Calculated results with some random noise added

{"compound": "HfZrO4", "space_group": "Pc", "system": "C occupying one O site as a nearest neighbour of an empty O lattice site, an ordered alloy", "method": "approximate HSE06", "E_C − ε(0/-2) [eV]": 1.02}
{"compound": "rutile SnO2", "system": "Ga atom occupying a Sn site", "method": "approximate HSE06", "+1/0 transition level relative to the CBM (downward) [eV]": 2.07}
{"compound": "wurtzite BeO", "system": "nearest-neighbour pair of interstitial H and a vacant O site", "method": "approximate HSE06", "remark": "the atom fills the vacancy", "transition level below conduction band (+1/-1) [eV]": 2.59}
{"compound": "zinc-blende GaP", "system": "Te occupying one P site as a nearest neighbour of an empty P lattice site", "method": "approximate HSE06", "remark": "Te_P–v_P can rearrange into a lower defect", "distance of the +2/0 level below the conduction band [eV]": 1.27}